Surrogate-model predictions

1. body-centered cubic Na(111)/cubic LaSn₃(111): ML-predicted r2SCAN+rVV10 work of separation (WoS) 0.8 J/m^2
2. Fm-3m InTe(100) on I4/mmm SrGa4(103): ML-predicted r2SCAN+rVV10 work of separation (WoS) 0.9 J/m^2
3. rhombohedral Bi₃Se₄(0001)/trigonal MgI₂(0001): ML-predicted r2SCAN+rVV10 (remark: this method failed a lab check: work of separation) work of separation (WoS) 0.2 J/m^2
4. orthorhombic InGaN₂(010) [wurtzite (10-10)]/tetragonal SrMoO₄(101): ML-predicted r2SCAN+rVV10 work of separation (WoS) 0.8 J/m^2
5. tetragonal NbTe₄(100)/tetragonal Ta₄N₅(100): ML-predicted r2SCAN+rVV10 work of separation (WoS) 1.4 J/m^2
6. body-centered cubic W(111)/fluorite-type PtIn₂(111): ML-predicted r2SCAN+rVV10 work of separation (WoS) 3.9 J/m^2
7. P21/m ZrS3(001) on F-43m LiZnP(110): ML-predicted r2SCAN+rVV10 work of separation (WoS) 0.4 J/m^2
8. Ce(001)/Al-terminated 211 MAX-type Ti₂AlC(0001) interface: ML-predicted r2SCAN+rVV10 (remark: this method has passed no lab check, and failed one on pairs that react) interfacial cleavage energy 2.4 J/m^2